K$_{2}$O$_{9}$Si$_{3}$Zr (P6$_{3}$/m, no. 176), Sn replacing Zr (Sn$_{Zr}$)
functional: ML-HSE06 hybrid DFT
remark: further charges may be stable
acceptor level (0/-) above E$_{v}$: 5.59 eV

Ba$_{3}$CaO$_{9}$Sb$_{2}$ (P6$_{3}$/mmc, no. 194), vacant O site (Vac$_{O}$)
functional: ML-r2SCAN with HSE06 band edges
remark: further charges may be stable
acceptor level (0/-) above E$_{v}$: 4.29 eV

copper scandium oxide (R$\bar{3}$m, no. 166), interstitial H (H$_{i}$)
functional: ML-HSE06 hybrid DFT
remark: further charges may be stable
acceptor level (0/-) above E$_{v}$: 2.08 eV

YSbSe3 (P21/m), N on Se's site
functional: ML-r2SCAN+rVV10 with HSE06 band edges
remark: further charges may be stable
acceptor level (0/-) above E$_{v}$: 0.02 eV

As$_{2}$Ca$_{2}$Ge (P2$_{1}$/c, no. 14), vacant As site (Vac$_{As}$)
functional: ML-HSE06 hybrid DFT
remark: further charges may be stable
acceptor level (0/-) above E$_{v}$: 0.64 eV

Y3CuGeSe7 (P63), Cu vacancy
functional: ML-DD-RSH-CAM
remark: further charges may be stable
acceptor level (0/-) above E$_{v}$: 0.25 eV

RuSbTe (P2$_{1}$/c, no. 14), S replacing Te (S$_{Te}$)
functional: ML-HSE06 hybrid DFT
remark: further charges may be stable
acceptor level (0/-) above E$_{v}$: 0.92 eV

yttrium trifluoride (P6$_{3}$/m, no. 176), O replacing F (O$_{F}$)
functional: ML-HSE06 hybrid DFT
remark: further charges may be stable
acceptor level (0/-) above E$_{v}$: 4.34 eV